Calculated results with some random noise added

crystal  symmetry  case  theory  remark  result
4H-SiC  -  S at a site normally held by C immediately neighbouring a vacancy left by a missing Si atom  approximate HSE06  S_C–v_Si can rearrange into a lower defect; v_Si can rearrange into a lower defect  complex binding energy for total charge -1 5.08 eV
HfZrO4  Pc  N atom occupying an O site next to Sc at a Hf site, an ordered alloy  approximate HSE06  -  binding energy in the neutral charge state 1.73 eV
wurtzite GaN  -  vacant N site directly beside one Al atom in place of a host Ga atom  approximate HSE06  -  energy lowering upon pairing, Al_Ga(0) + v_N(0) → Al_Ga–v_N(0) -0.74 eV
monoclinic HfO2  -  nearest-neighbor pair of Ca replacing a Hf atom and an Al_Hf substitution  approximate HSE06  the host may rearrange around Al_Hf–Ca_Hf(0); the host may rearrange around Ca_Hf(0)  fixed-charge binding energy (q = 0) 1.26 eV